A fitted model's guesses for known or invented materials (not calculations):

crystal; symmetry; theory; remark; result
TlAl(AsO4)2; P-3m1; ML-hybrid DFT (HSE06); -; estimated energy gap 3.44 eV
RuAl(110) on rutile-structured MgF2(101); -; ML-r²SCAN+rVV10; this method failed a lab check; interface separation energy 0.57 J m-2